Machine-learning estimates for known or invented materials.

According to ML-r2SCAN+rVV10 with HSE06 band edges, P63/mmc Cr2AlC(0001) on Pn-3m SiC2N4(111) (remark: this method failed a lab check) has a Schottky barrier to the conduction band of 2.58 eV.
At the ML-r2SCAN+rVV10 with HSE06 band edges level, cubic RbF(100) covered by β-Co(110) (remark: this method failed a lab check) shows a Schottky barrier to the conduction band of 2.01 eV.